Estimated by a model fitted to DFT

Compound & Theory & Remark & Interfacial work of separation [J/m²] \\
\hline
NaTl-type LiGa (111)/hexagonal Si$_3$N$_4$ (0001) interface & ML-estimated r2SCAN+rVV10 & this method failed a lab check: work of separation & 2.42 \\
Fm-3m Ag(100) on P-3m1 Ge2As2Te5(0001) & ML-estimated r2SCAN+rVV10 & this method failed a lab check: work of separation & 1 \\